Surrogate-model predictions

surrogate HSE06 run on In0.5Ga0.5As, with In and Ga in alternate (001) planes (the real alloy is mostly random), Cd at a site normally held by Ga directly beside one Nb atom in place of a host Ga atom finished: pair binding energy for a Fermi level at the conduction band's bottom = 0.08 eV
ML-predicted HSE06 run on monoclinic ZrO2, Ta occupying one Zr site in the first coordination shell of the W_Zr substitutional defect finished: energy released by the reaction Ta_Zr(0) + W_Zr(0) → Ta_Zr–W_Zr(0) = 0.14 eV